ML-r2SCAN+rVV10 predicts that the (211) surface of Sc5Zn4Ga (space group P4/mmm) has a vacuum work function of 3.68 eV.
ML-DFT (r2SCAN) gives a (113) slab of Pt1 Rh2 V1 (space group Ama2) a vacuum work function of 4.99 eV.
ML-DFT (r2SCAN) predicts that a (101) slab of Cd1 Ho1 Pt1 (space group Pnma) has a vacuum work function of 3.63 eV.
ML-DFT (r2SCAN) gives the (100) surface of Hf27Zn2Ni10Ge3Mo12 (space group Amm2) a vacuum work function of 3.92 eV.